Rough figures, taken from calculations and perturbed at random.

What does approximate r²SCAN give for the E_m along [0 0 1] of Ag_{i} diffusion in Hf1 O4 Si1 (I41/amd, #141, zircon-type, charge state +1)? about 0.1 eV.
Applied to W_{i} diffusion in In2 O3 (Ia-3, #206, bixbyite, charge state +4) (remark: In r2SCAN a form with the displaced host atom further from the guest, or the host further rearranged, lies up to 1.2 eV below the lowest compact form; If the spin changes on the way, to 2 unpaired electrons, the barrier in r2SCAN could be as low as 1.58 eV; If the spin changes on the way, to 2 unpaired electrons, the barrier in HSE06 could be as low as 1.50 eV), approximate HSE gives the migration barrier for 3D diffusion as 2.12 eV.
The table lists the approximate HSE migration energy barrier E_m parallel to the (0 0 1) plane for Pt_{i} diffusion in C1 Si1 (P63mc, #186, 4H, charge state +2) as about 1.71 eV.
When N_{i} diffusion in ordered Hf0.5Zr0.5O2 (Pc, #7, ordered ferroelectric, charge state -3) is treated with approximate r²SCAN, the E_m along [1 0 0] is 1.3 eV.
Within the approximate HSE approximation, the E_m along [1 -1 -1] for S_{i} diffusion in Li1 O3 Ta1 (R3c, #161, rhombohedral, charge state -2) (remark: In r2SCAN a form with the displaced host atom further from the guest, or the host further rearranged, lies up to 0.3 eV below the lowest compact form; The lowest form's or the saddle's largest moves, in the smaller cell and then in HSE06, add up to over 0.8 Å, so HSE06's value is less sure) takes the value 0.27 eV.
For Pt migration by the interstitial mechanism in SiC (F-43m, 3C, charge 0), the migration barrier for 3D diffusion expected from approximate r²SCAN is about 1.45 eV.
We consider Ti_{i} diffusion in Hf1 O2 (P21/c, #14, monoclinic, charge state +4), for which the approximate HSE E_m along [1 0 1] is 1.92 eV.
In this work, the migration barrier for 3D diffusion for Na migration by the vacancy mechanism in CdTe (F-43m, zinc-blende, on Cd's site, paired with a vacancy of Cd, charge -3) (remark: The guest and the vacancy have formal charges of one sign, so they may repel, and be kept together only by the definition; In r2SCAN a form with the empty site further from the guest, or the host further rearranged, lies up to 0.2 eV below the lowest compact form) at the approximate HSE level is about 1.05 eV.
